ilmenite-type CaSnO3(0001) contacted by monoclinic TaSb2(10-1) by ML-r2SCAN+rVV10 with HSE06 band edges (remark: this method failed a lab check) => n-SBH 2.96 eV
LiBrO2·H2O in P21/c by ML-r2SCAN+rVV10 (remark: without LO-TO splitting) => ω_max(Γ) 3775 cm^-1
In2RuPdLa6 in Fm-3m by ML-DFT-r2SCAN => bulk elastic modulus 48.0 GPa
La2Pd4Ga3Bi in P-4m2 by ML-DFT-r2SCAN => predicted VBM–CBM gap 0.00 eV
IrSn6FeSrBa2 in P-3m1 by ML-r2SCAN+rVV10 => E_f -0.47 eV/atom
K2FeTe2 in Ibam by ML-DFT-r2SCAN => electronic dielectric constant 5.09
Be4Mo (101) in I4/mmm by ML-DFT-r2SCAN => work function Φ 4.72 eV
La0.5Bi0.5Ga0.5Y0.5O3/PbHfO3, pseudomorphic on BaZrO3(001) by an ML model of a dielectric-dependent hybrid + spin-orbit coupling (remark: this method failed a lab check) => VBO (La0.5Bi0.5Ga0.5Y0.5O3 relative to PbHfO3) -0.16 eV